## MgSnO2F2 [P1]
ML-r²SCAN results
average electron effective mass: 0.42 m_e

## natisite-type TiLi2GeO5
ML-r²SCAN results
hole effective mass: 1.85 m_e